Surrogate-model predictions

## film of hexagonal LaBr3 (10-10) on cubic InSb (111)A
estimated r²SCAN+rVV10 results
work of separation: 0.32 J/m²

## Fd-3m MgAl2O4(100) on Fm-3m NaCl(100)
estimated r²SCAN+rVV10 results
work of separation: 0.79 J/m²

## film of A15 Nb3Te (110) on cubic LaRh2 (100)
estimated r²SCAN+rVV10 results
work of separation: 4.3 J/m²

## P63/mmc Mg(0001) on I41md NbAs(101)
estimated r²SCAN+rVV10 results
work of separation: 1.81 J/m²